| Compound | Symmetry | Case | Method | Remark | Result |
|---|---|---|---|---|---|
| hexagonal NbB2(10-11) on top of cubic BaS(100) | - | - | ML-r2SCAN+rVV10 | this method failed a lab check | work of interfacial separation 0.8 J/m² |
| single-layer ZrS3 in contact with Rh(111) | - | - | ML-r2SCAN+rVV10 | - | rigid work of separation 2.6 J/m² |
| Mg2GeF6 | Cm | - | ML-r2SCAN+U | - | average electron effective mass 1.3 m_e |
| CrPd14Cu | P4/mmm | - | ML-r2SCAN | - | free-carrier plasma frequency 4.7 eV |
| Y4Ga3Hg6IrSe15 | I-42m | - | ML-HSE06 | - | estimated band gap Eg 1.1 eV |
| interface between Zn(0001) and Ti-terminated 211 MAX-structured Ti2AlN(0001) | - | - | ML-r2SCAN+rVV10 | this method failed a lab check | work of separation (WoS) 3.5 J/m² |
| Pr2ZrIr3Sb4 | P-4m2, No. 115 | - | ML-r2SCAN | - | free-carrier plasma frequency 3.0 eV |
| CuIn3Sn | C2/m, No. 12 | (11-1) slab | ML-r2SCAN | - | r²SCAN ΔE_ads(F) -0.7 eV |